Note: every value here is a machine-learned estimate of the named method's result; none was calculated or measured. Some random noise has been added.

The neutral complex binding energy for Cl on a host lattice site and a substitutional Cr atom in adjacent positions in the germanium lattice, according to ML-HSE06, is 1.62 eV.
For reference, the ML-HSE06 association energy (energy released on pairing, with all species neutral) for the Cd-on-Si substitution adjacent to Sb substituting for Si in Si (Fd-3m) is about 1.7 eV.
Checked the ML-HSE06 binding energy (neutral pair relative to its separate neutral parts, positive if bound) for Cd occupying one Si site with substitutional Cd on the Ge site as its nearest neighbour in SiGe, ordered as zinc blende (the real alloy is random) and got 1.6 eV.
Within the ML-HSE06 approximation, the binding energy (energy released when two neutral defects form a neutral pair) for one Co atom in place of a host Si atom next to the W_i defect in silicon takes the value 2.2 eV.
